crystal & symmetry & system & method & activation energy for migration [eV] \\
\hline
Ta3Si & P42/n & Si migration by the vacancy mechanism, path: the easiest & ML-r2SCAN on a learned potential's paths & 2.38 \\
In$_2$B$_2$Sb$_2$Te$_6$S$_3$ & P$\bar{1}$, No. 2 & interstitial Te diffusion, path: the easiest & ML-r2SCAN+rVV10 on a learned potential's paths & 0.37 \\